Machine-learning estimates, not calculations

ML-r²SCAN+rVV10 run on Fm-3m LaS(100) grown on Im-3m Ir3Ge7(110) finished: work of separation W_sep = 1.75 J/m²
ML-r²SCAN+rVV10 run on Pnnm PtGe2(101) grown on Fm-3m YPo(100) finished: work of separation W_sep = 1.89 J/m²
ML-r²SCAN+rVV10 run on Fm-3m ZrB12(100) grown on Pna21 ZnGeN2(010) (remark: this method failed a lab check: work of separation) finished: work of separation W_sep = 3.55 J/m²
ML-r²SCAN+rVV10 run on R3m NiS(02-21) grown on P63/mmc Mg(0001) finished: work of separation W_sep = 1.76 J/m²
ML-r²SCAN+rVV10 run on F-43m AlSb(100) grown on I4/mmm Ca4As2O(001) finished: work of separation W_sep = 0.99 J/m²
ML-r²SCAN+rVV10 run on Pm-3m SrTl(110) on P-6m2 NbN(10-11) finished: work of separation W_sep = 2.05 J/m²
ML-r²SCAN+rVV10 run on I-42d CuAlS2(101) on R-3 CaSnF6(01-12) finished: work of separation W_sep = 0.8 J/m²
ML-r²SCAN+rVV10 run on Fd-3m ZrMo2(111) grown on I4/mmm MoSi2(110) finished: work of separation W_sep = 4.7 J/m²